CuGa3Zn4Sc4Sr (Pmn2_1) by ML-DFT (r2SCAN) → imaginary part of the interband dielectric function at 1 eV 35.7
C16H12NiO12 (P-1) by ML-r2SCAN+rVV10 → predicted SOC-corrected minimum direct gap 2.08 eV
orthorhombic Ru4Si3(001) deposited on hexagonal GaN(10-10) by ML-r2SCAN+rVV10 with HSE06 band edges (remark: this method failed a lab check) → p-type SBH 2.16 eV
Zn6MnZr2Ca3 (Cm) by ML-DFT (r2SCAN) → imaginary part of the interband dielectric function at 0.75 eV 48.9
Ba4CaGeSeS5 (P-1) by ML-r2SCAN+rVV10 → vibrational free energy at 1000 K -447 meV atom⁻¹
Ba2Sr2La3Mg3Ni4 (C2/m) by ML-DFT (r2SCAN) → compressional wave velocity 2.92 km s⁻¹
GaLa2Si2 (P4/mbm) by ML-DFT (r2SCAN) → maximum plasma frequency 3.45 eV
LiAgOsBr3Cl3 (Cc) by ML-r2SCAN+rVV10 → energy of the lowest non-ferromagnetic order relative to the ferromagnetic state -13 meV per magnetic atom
Ga6Cu5Zr3 (Pm) by ML-DFT (r2SCAN) → spin polarisation at the Fermi level 2 %
Tl2ReTcS4 (P1) by ML-r2SCAN and r2SCAN+rVV10 → ε0 − ε∞ 7.5
ThLi2N2 (P-3m1), 300 K by ML-DFT (r2SCAN) → percentage contribution of tunneling to thermal conductivity 4.9
InCu5Pd6 (P2/m) by ML-DFT (r2SCAN) → average imaginary part of the interband relative permittivity (800–2500 nm) 28.7